# A fitted model's guesses for materials that may not exist

1. amorphous Sb48Se44Sn8: ML-r2SCAN+rVV10 (remark: a learned potential made the glass) mean coordination 2.8
2. amorphous B44Mo36H12C8 at 1.921 g/cm³: ML-r2SCAN+rVV10 (remark: a learned potential made the glass; the potential biases the coordination) mean coordination 6.7
3. Te43Se27Sb21As9 glass: ML-r2SCAN+rVV10 (remark: a learned potential made the glass) mean coordination 2.5
4. Mg47S40Te13 glass: ML-r2SCAN+rVV10 (remark: a learned potential made the glass) mean coordination 5.0
5. Se45Si31Ge24 glass: ML-r2SCAN+rVV10 (remark: a learned potential made the glass) mean coordination 3.1
6. Ge48As29In23 glass: ML-r2SCAN+rVV10 (remark: a learned potential made the glass) mean coordination 4.3
7. Sb41Se35Ge12Ga12 glass: ML-r2SCAN+rVV10 (remark: a learned potential made the glass) mean coordination 3.1
8. amorphous B71C13Si10O6 at 2.024 g/cm³: ML-r2SCAN+rVV10 (remark: a learned potential made the glass; the potential biases the coordination) mean coordination 4.5
9. Ge51S44Te5 glass: ML-r2SCAN+rVV10 (remark: a learned potential made the glass) mean coordination 3.0
10. Se45Sb30S14In11 glass: ML-r2SCAN+rVV10 (remark: a learned potential made the glass) mean coordination 2.9
11. amorphous As51Ge16Se33: ML-r2SCAN+rVV10 (remark: a learned potential made the glass) mean coordination 2.8
12. glassy Zr83Cu17: ML-r2SCAN (remark: a learned potential made the glass) mean coordination 12.3
13. S48Li47Te5 glass: ML-r2SCAN+rVV10 (remark: a learned potential made the glass) mean coordination 5.0
14. glassy Fe82Ta9B9: ML-r2SCAN (remark: a learned potential made the glass) mean coordination 12.5
15. amorphous Se25In27Te48: ML-r2SCAN+rVV10 (remark: a learned potential made the glass) mean coordination 3.1
16. Ta30H27C25W18 glass (mass density 2.058 g cm⁻³): ML-r2SCAN+rVV10 (remark: a learned potential made the glass; the potential biases the coordination) mean coordination 5.9
17. glassy Cu68Ni16P16: ML-r2SCAN (remark: a learned potential made the glass) mean coordination 11.7
18. Se42Ge32Zn26 glass: ML-r2SCAN+rVV10 (remark: a learned potential made the glass) mean coordination 3.6
19. Ta51Zr30Ti13N6 glass: ML-r2SCAN (remark: a learned potential made the glass) mean coordination 12.1
20. glassy Al70Fe26Y4: ML-r2SCAN (remark: a learned potential made the glass) mean coordination 11.6
21. glassy Fe60Co20Zn12C8: ML-r2SCAN (remark: a learned potential made the glass) mean coordination 12.2
22. amorphous Sb23Ge3Se74: ML-r2SCAN+rVV10 (remark: a learned potential made the glass) mean coordination 2.4
23. As58Se35Te7 glass: ML-r2SCAN+rVV10 (remark: a learned potential made the glass) mean coordination 2.6
24. Hf43Te39S18 glass: ML-r2SCAN+rVV10 (remark: a learned potential made the glass) mean coordination 6.4